Surrogate-model predictions

formula; space group; case; method; remark; result
α-aluminium oxide; R-3c, No. 167; pair made of a S dopant on an O site and a Mg dopant on an Al site (S_{O}–Mg_{Al}); ML-estimated HSE06; shallow levels aren't counted; charge-state transition level (0/−1) referenced to the VBM 2.42 eV
monoclinic hafnium dioxide; P21/c, No. 14; pair made of a Mg dopant on a Hf site and a Lu dopant on a Hf site (Mg_{Hf}–Lu_{Hf}); estimated HSE06; shallow levels aren't counted; charge-state transition level (+2/+1) referenced to the VBM 0.17 eV
4H-carborundum; P63mc, No. 186; pair made of a Sn dopant on a Si site and a Mn dopant on a Si site (Sn_{Si}–Mn_{Si}); ML-estimated HSE06; shallow levels aren't counted; charge-state transition level (0/−1) referenced to the VBM 1.57 eV
wurtzite GaN; P63mc; Cl on N's site next to a vacancy of N; ML-HSE06; shallow levels aren't counted; charge-state transition level (+2/+1) referenced to the VBM 2.24 eV
diamond cubic elemental silicon; Fd-3m, No. 227; pair made of an interstitial Be atom and a monovacancy (Be_{i}–Vac_{Si}); ML-HSE06; shallow levels aren't counted; charge-state transition level (0/−1) referenced to the VBM 0.94 eV
monoclinic zirconium oxide; P21/c, No. 14; pair made of an interstitial vanadium atom and a P dopant on a Zr site; ML-estimated HSE06; shallow levels aren't counted; charge-state transition level (−1/−2) referenced to the VBM 4.48 eV
quartz (silicon(IV) oxide); P3221, No. 154; pair made of a Ge dopant on a Si site and a Cu dopant on a Si site (Ge_{Si}–Cu_{Si}); estimated HSE06; shallow levels aren't counted; charge-state transition level (+1/0) referenced to the VBM 0.26 eV